- Ga1 Mg2 Zn3 (R-3m, no. 166): ML-r2SCAN unscreened free-carrier plasma energy ħω_p 7.41 eV
- MnLiCd6 (P4/mmm): ML-r2SCAN unscreened free-carrier plasma energy ħω_p 6.39 eV
- Al11 La2 Ru2 Ti1 (Pnma, no. 62): ML-r2SCAN unscreened free-carrier plasma energy ħω_p 2.25 eV
- Ba2 Cu1 Ni6 Si1 (C2/m, no. 12): ML-r2SCAN unscreened free-carrier plasma energy ħω_p 2.31 eV
- Ca1 P3 Rh4 (Pnma, no. 62): ML-r2SCAN unscreened free-carrier plasma energy ħω_p 2.28 eV
- Ti2Ir2Ag (Immm): ML-r2SCAN unscreened free-carrier plasma energy ħω_p 3.97 eV
- Bi2 Dy1 Ir1 (Immm, no. 71): ML-r2SCAN unscreened free-carrier plasma energy ħω_p 3.61 eV
- Al4 Mg1 Mn1 (F-43m, no. 216): ML-r2SCAN unscreened free-carrier plasma energy ħω_p 3.15 eV
- As3 Cu1 Ni2 (P6<sub>3</sub>/mcm, no. 193): ML-r2SCAN unscreened free-carrier plasma energy ħω_p 5.32 eV
- Sc4Rh3Pt (P4/mmm): ML-r2SCAN unscreened free-carrier plasma energy ħω_p 4.97 eV
- Ba2Ir3InBi4 (P-4m2): ML-r2SCAN+rVV10 unscreened free-carrier plasma energy ħω_p 3.47 eV
- Ca4 Ir1 Pt1 (C2/c, no. 15): ML-r2SCAN unscreened free-carrier plasma energy ħω_p 2.66 eV
- Hf8Ti4O3 (C2/m): ML-r2SCAN unscreened free-carrier plasma energy ħω_p 2.38 eV
- Y8NSe3Te3 (R-3m): ML-r2SCAN unscreened free-carrier plasma energy ħω_p 2.22 eV
- Pd5 Si3 Sr2 (Ibam, no. 72): ML-r2SCAN unscreened free-carrier plasma energy ħω_p 3.27 eV
- Ag3 Al2 Bi3 Ga3 P3 Pd2 (Pmmm, no. 47): ML-r2SCAN unscreened free-carrier plasma energy ħω_p 3.91 eV
- Ba1 Pt1 Y1 (I4mm, no. 107): ML-r2SCAN unscreened free-carrier plasma energy ħω_p 2.92 eV
- Ag1 Mg1 Sn2 (P4/mmm, no. 123): ML-r2SCAN unscreened free-carrier plasma energy ħω_p 8.21 eV
- Cu6 Si2 Y1 (I4/mmm, no. 139): ML-r2SCAN unscreened free-carrier plasma energy ħω_p 6.03 eV
- Ag2 Ba4 Ga1 N2 (C2/m, no. 12): ML-r2SCAN+rVV10 unscreened free-carrier plasma energy ħω_p 2.16 eV
- Ir3 N1 Ti8 (R-3m, no. 166): ML-r2SCAN unscreened free-carrier plasma energy ħω_p 2.43 eV
- Ca4 Rh3 (R-3m, no. 166): ML-r2SCAN unscreened free-carrier plasma energy ħω_p 3.46 eV
- Au2 Ir2 Mg3 Pt1 Y1 (Amm2, no. 38): ML-r2SCAN unscreened free-carrier plasma energy ħω_p 4.19 eV
- Cu1 Rh1 Sn2 W3 (P6<sub>3</sub>/mmc, no. 194): ML-r2SCAN unscreened free-carrier plasma energy ħω_p 2.64 eV
- Ag6 In1 (R-3m, no. 166): ML-r2SCAN unscreened free-carrier plasma energy ħω_p 8.28 eV
- Au1 Ga2 Ni5 (Immm, no. 71): ML-r2SCAN unscreened free-carrier plasma energy ħω_p 4.15 eV
- Al4 Ta13 Ti4 V2 W1 (Pn-3, no. 201): ML-r2SCAN unscreened free-carrier plasma energy ħω_p 2.36 eV
- Au2 Ni1 Pd1 (P4/mmm, no. 123): ML-r2SCAN unscreened free-carrier plasma energy ħω_p 4.59 eV
- Ca2 Ga3 Pt4 Rh1 (P-4m2, no. 115): ML-r2SCAN unscreened free-carrier plasma energy ħω_p 3.16 eV
- Au4 Fe1 (I4/mmm, no. 139): ML-r2SCAN unscreened free-carrier plasma energy ħω_p 7.01 eV
- Cu3 Pt1 Sr2 (Fmmm, no. 69): ML-r2SCAN unscreened free-carrier plasma energy ħω_p 4.35 eV
- Ge1 Ir1 La1 (C2/m, no. 12): ML-r2SCAN unscreened free-carrier plasma energy ħω_p 2.78 eV